compound & theory & remark & result \\
\hline
melt-quenched amorphous As₁₁Ge₃₉Se₅₀ & ML-DFT-HSE06 & a learned potential made the glass & estimated band gap (tail states excluded) 1.88 eV \\
amorphous Ga75Al25 oxide & ML-DFT-r2SCAN & a learned potential made the glass & estimated band gap Eg including band-tail states 3.30 eV \\
melt-quenched amorphous Si₀.₅₆Mg₀.₄₄OxNy (N/(N+O) = 0.4) & ML-DFT-HSE06 & a learned potential made the glass & estimated band gap Eg including band-tail states 4.10 eV \\
melt-quenched amorphous As₄₉Ge₁₆Se₃₅ & ML-r²SCAN+D3 & a learned potential made the glass & estimated band gap (tail states excluded) 1.45 eV \\
amorphous Sb48Al32La20 oxide & ML-DFT-r2SCAN & a learned potential made the glass & estimated band gap Eg including band-tail states 3.11 eV \\
melt-quenched amorphous Si₀.₆₆Ta₀.₂₂Sc₀.₁₂OxNy (N/(N+O) = 0.26) & ML-DFT-r2SCAN & a learned potential made the glass & estimated band gap Eg including band-tail states 2.77 eV \\
melt-quenched amorphous Ge₁₄La₁₇S₁₈Te₅₁ & ML-DFT-HSE06 & a learned potential made the glass & estimated band gap (tail states excluded) 1.75 eV \\
melt-quenched amorphous As₅₆S₃₁Sb₁₃ & ML-r²SCAN+D3 & a learned potential made the glass & estimated band gap (tail states excluded) 1.46 eV \\
amorphous Ga6Si4Se90 & ML-r²SCAN+D3 & a learned potential made the glass & estimated band gap (tail states excluded) 1.53 eV \\
melt-quenched amorphous As₁₄Ge₄₂S₄₄ & ML-r²SCAN+D3 & a learned potential made the glass & estimated band gap (tail states excluded) 1.58 eV \\
melt-quenched amorphous Si₀.₅₅Sr₀.₄₅OxNy (N/(N+O) = 0.27) & ML-DFT-r2SCAN & a learned potential made the glass & estimated band gap Eg including band-tail states 3.14 eV \\
melt-quenched amorphous SiO₂-Ta₂O₅-La₂O₃-Al₂O₃ (18.1 mol% Ta₂O₅, 16 mol% La₂O₃ and 4.9 mol% Al₂O₃, balance SiO₂) & ML-DFT-HSE06 & a learned potential made the glass & estimated band gap Eg including band-tail states 5.32 eV \\